Estimates for ideal, clean interfaces

When the hexagonal Zn(0001)/hexagonal InGaO₃(0001) interface is calculated with ML-estimated r²SCAN+rVV10 (remark: this method failed a lab check: work of separation), the ideal work of separation (W_sep) is 0.88 J/m².